Formula, Space group, Functional, Intraband plasma frequency [eV]
Ga₂Ge₃InZn₄, P3m1, ML-DFT-r2SCAN, 5.66
VY2, Fmmm, ML-DFT-r2SCAN, 1.86
HfRh₃Sc₂Sn₃, Amm2, ML-DFT-r2SCAN, 3.12
Hf₄In₅Ru₂, P2/m, ML-DFT-r2SCAN, 3.35